Rough figures, taken from calculations and perturbed at random

Crystal  Space group  Case  Method  Remark  Result
polar orthorhombic HfO2  Pca21  Sr-on-Hf substitution immediately neighbouring substitutional Sc on the Hf site  approximate HSE06  the host may rearrange around Sc_Hf–Sr_Hf(+1); the host may rearrange around Sr_Hf(+1)  complex binding energy, Sc_Hf(0) + Sr_Hf(+1) → Sc_Hf–Sr_Hf(+1) 0.91 eV
4H-SiC  -  Ti in place of one Si atom beside substitutional F on the C sublattice  approximate HSE06  -  binding energy of the 0 complex 2 eV
wurtzite GaN  -  nearest-neighbor pair of an extra, interstitial N atom and substitutional Mn on the Ga sublattice  approximate HSE06  -  E_B (neutral) 2 eV
m-ZrO2  -  1NN complex of Ge substituting for Zr with one O atom in an interstitial position  approximate HSE06  -  fixed-charge binding energy (q = -4) -0.55 eV
alpha-quartz SiO2  P3221  nearest-neighbour pair of the Al-on-Si substitution and one Al atom in place of a host Si atom  approximate HSE06  -  binding energy with pair and constituents neutral -0.09 eV
In2O3  -  interstitial Ta with charge +5, bixbyite  approximate r2SCAN  In r2SCAN a form with the displaced host atom further from the guest, or the host further rearranged, lies up to 1.2 eV below the lowest compact form  migration barrier (in all three dimensions) 1.7 eV
wurtzite AlN  P63mc  Hf substituting for Al and the Hf_Al substitutional defect on neighbouring sites  approximate HSE06  -  binding energy at E_F = mid-gap -0.86 eV
HfZrO4  Pc  W on Hf's site next to Y on Hf's site, an ordered alloy  approximate HSE06  -  binding energy with pair and constituents neutral 3.04 eV
silicon  -  substitutional P on the Si site adjacent to one Si atom in an interstitial position  approximate HSE06  P_Si–Si_i(0) has rearranged away from the named sites; P_Si–Si_i(-1) has rearranged away from the named sites  0/-1 ionization level above the VBM 1 eV